In place of calculations or measurements, all entries below give a machine-learned model's estimate of what the named method would yield. Some random noise has been added.

Density functional theory with ML-predicted HSE06 hybrid DFT puts the binding energy E_b for neutral defects (isolated defects minus complex) for Co on In's site next to Mg on Ga's site in CuAu-I ordered InGaAs2 (P-4m2, an ordered alloy) at about 0.5 eV.
We consider the Cd(0001)/B-terminated CuAl2-structured Mo2B(001) stack with an amount of F equivalent to 0.33 ML between the layers (remark: this method has passed no lab check, and failed one on pairs that react), for which the ML-predicted r2SCAN+rVV10 work of separation (relaxed separated slabs minus the joined interface, per unit area, with the impurity on its preferred side) is 1.5 J/m^2.
Method: ML-predicted r2SCAN meta-GGA; property: interfacial segregation energy; structure: interstitial Pd in the interfacial region of a-Mg0.8Al0.2O1.1/Si(001) (remark: an idealized interface; a learned potential made the glass); value: about -0.34 eV.
The value we adopt for the ML-predicted r2SCAN meta-GGA solute segregation energy (energy with the dopant at its preferred interface site less that with it in the semiconductor) of an extra Na atom between lattice sites at the Si(110) face beneath a layer of ZrSi (remark: an idealized interface) is -0.7 eV.
This section concerns Ga on Ge's site next to interstitial O in zinc-blende SiGe (F-43m, an ordered alloy), whose E_bind (neutral pair from neutral constituents, > 0 is attractive) in ML-predicted HSE06 hybrid DFT is 0.57 eV.
The ML-predicted r2SCAN meta-GGA functional places the interface segregation energy for C on a host lattice site at the junction of Zr5Ge3 and SiGe(001) (remark: an idealized interface) at about -2.2 eV.
For a H–vacancy defect pair (H_{i}–Vac_{Zn}) in zinc blende ZnS (F-43m, no. 216), the ML-predicted HSE06 hybrid DFT binding energy (positive if they attract) (between neutral defects) is 4.4 eV.
We consider a defect pair of a Hf interstitial defect and a W interstitial defect (Hf_i–W_i) in zinc-blende SiGe (F-43m, cubic, compositionally ordered alloy), for which the ML-predicted HSE06 hybrid DFT binding energy (isolated defects minus complex) for neutral defects is 1.11 eV.
Method: ML-predicted HSE06 hybrid DFT; property: binding energy of the complex (positive = bound) for neutral pair from neutral constituents; structure: the (As_P–Cr_i) defect complex in ZB InP; value: 0.5 eV.
The best-site segregation energy (interface minus semiconductor interior) for the Sb-on-Si substitution in the interfacial region of LaGe/SiGe(001) (remark: an idealized interface), according to ML-predicted r2SCAN meta-GGA, is about -0.5 eV.
The ML-predicted HSE06 hybrid DFT result for the E_b (neutral pair from neutral constituents, > 0 is attractive) of the vacancy-Sb pair (Va_{Cd}–Sb_{Te}) in cubic CdTe is about 0.3 eV.
For Al(001) deposited over Mg at a coverage of 1 ML on ζ-Fe2N-structured Mo2C(110) (remark: this method has passed no lab check, and failed one on pairs that react), the ML-predicted r2SCAN+rVV10 work of separation (relaxed separated slabs minus the joined interface, per unit area, with the impurity on its preferred side) is about 2.0 J/m^2.
Evaluating the pair binding energy (positive means attraction) for neutral defects for Ni_Si–Auᵢ in zinc-blende SiGe (No. 216, alloy with ordered site occupancy) with ML-predicted HSE06 hybrid DFT gives 1.28 eV.
Turning to As on Al's site next to Se on O's site in theta-Al2O3 (C2/m), the ML-predicted HSE06 hybrid DFT binding energy of the complex for neutral defects (positive if bound) amounts to 0.5 eV.
ML-predicted HSE06 hybrid DFT | a defect pair of an As monovacancy and an interstitial Mn atom in CuAu-I ordered In₀.₅Ga₀.₅As (modeled as an ordered alloy) | association energy (> 0 is attractive) for neutral defects | 2.0 eV
Result for a defect pair of Fe on a lattice site and vanadium in an interstitial position in Ge, ML-predicted HSE06 hybrid DFT level, binding energy (positive if they attract) (between neutral defects): 2.6 eV.
For Al_{Ti}-O_{i} in anatase (TiO2), ML-predicted HSE06 hybrid DFT gives the Eb (positive = bound) for neutral defects as 0.1 eV.
Method: ML-predicted HSE06 hybrid DFT; property: binding energy of the complex for neutral defects (positive if bound); structure: the H_i–N_i center in cubic BAs; value: 3.2 eV.
